We used a machine-learned model to estimate what the named method would give for every value below; these are not calculations or measurements. Some random noise has been added.

The ML-estimated hybrid DFT (HSE06) value of the pairing energy (neutral defects, energy cost of separating the pair) for Na on Si's site next to interstitial N in zinc-blende SiGe (F-43m, an ordered alloy) is 1.34 eV.
With exchange and correlation described by ML-estimated hybrid DFT (HSE06), the E<sub>bind</sub> for neutral pair from neutral constituents (positive = bound) for a Pt–Pt defect pair (Pt<sub>Ge</sub>–Pt<sub>i</sub>) in diamond-cubic germanium (Fd-3m, No. 227) is 1.4 eV.
Property: complex binding energy (> 0 is attractive) for neutral pair from neutral constituents; system: a substitutional vanadium dopant paired with a substitutional W dopant in diamond-cubic Ge (Fd-3m, #227); ML-estimated hybrid DFT (HSE06) value: 1.89 eV.
The ML-estimated hybrid DFT (HSE06) value of the binding energy of the added interstitial for a complex of one vacancy and three C on adjoining lattice sites in Si after capturing an extra sulfur atom between lattice sites (remark: all defects neutral) is 4.1 eV.
The ML-estimated hybrid DFT (HSE06) value of the neutral-interstitial binding energy for the defect in diamond cubic Si (Fd-3m) made by adding an extra molybdenum atom between lattice sites to the Al3V cluster is 2.19 eV.
The short answer is that the ML-estimated hybrid DFT (HSE06) binding energy (positive if they attract) (between neutral defects) for the H–H complex (H_{i}–H_{i}) in zinc blende SiGe (atomically ordered alloy) is 2.1 eV.
Going by ML-estimated hybrid DFT (HSE06), the interstitial detachment energy (cost of moving the added interstitial far from the cluster, all species neutral) for an extra lithium atom between lattice sites trapped by a vacancy whose nearest neighbours include two Te in diamond-cubic Ge (Fd-3m) should be 1.4 eV.
In the ML-estimated hybrid DFT (HSE06) description of the vacancy-centred Bi2V cluster in Ge (germanium) with a single nitrogen interstitial attached, the interstitial binding energy (relative to the existing neutral cluster and a distant neutral interstitial, positive if bound) is about 2.4 eV.
When a Ta–Be defect pair (TaGe–BeGe) in zinc-blende Si0.5Ge0.5 (#216, an ordered alloy) is treated with ML-estimated hybrid DFT (HSE06), the binding energy of the complex for neutral defects (energy released on pairing) is about 1.1 eV.
